# Surrogate-model predictions for known or invented materials (not calculations)

We ran ML-r²SCAN+rVV10 with HSE06 band edges on I on the Te site (I<sub>Te</sub>) in B3 MgTe (remark: further charges may be stable) and found that its (+1/0) defect level above the top of the valence band is 3.3 eV.
We ran ML-DD-RSH-CAM on antisite Se on the Dy sublattice (Se<sub>Dy</sub>) in CsDySb<sub>2</sub>Se<sub>5</sub> in Pnma (remark: further charges may be stable; 4f levels left out) and found that its (+1/0) defect level above the top of the valence band is 0.6 eV.
When Sn on the In site (Sn<sub>In</sub>) in SrCaCr<sub>2</sub>In<sub>2</sub>S<sub>8</sub> in P-3 is calculated with ML-r²SCAN with HSE06 band edges (remark: further charges may be stable), the (+1/0) defect level above the top of the valence band is 1.5 eV.
We ran ML-r²SCAN+rVV10 with HSE06 band edges on Mo on the vanadium site (Mo<sub>V</sub>) in AgVO<sub>3</sub>·H<sub>2</sub>O in Pnma (remark: further charges may be stable) and found that its (+1/0) defect level above the top of the valence band is 2.3 eV.
We ran ML-HSE06 hybrid DFT on a vacancy on the I sublattice (V<sub>I</sub>) in Tl<sub>2</sub>SeI<sub>6</sub> in P2<sub>1</sub>/c (remark: further charges may be stable) and found that its (+1/0) defect level above the top of the valence band is 1.0 eV.
When antisite C on the Cu sublattice (C<sub>Cu</sub>) in LaCu<sub>2</sub>BCSeS<sub>5</sub> in Imm2 is calculated with ML-r²SCAN with HSE06 band edges (remark: further charges may be stable), the (+1/0) defect level above the top of the valence band is 0.9 eV.
We ran ML-r²SCAN+rVV10 with HSE06 band edges on I on S's site in Sc3Ti2TlS11 in P3 (remark: further charges may be stable) and found that its (+1/0) defect level above the top of the valence band is 1.2 eV.
We ran ML-r²SCAN with HSE06 band edges on Mg on the Cu site (Mg<sub>Cu</sub>) in CuGePS in R3m (remark: further charges may be stable) and found that its (+1/0) defect level above the top of the valence band is 0.6 eV.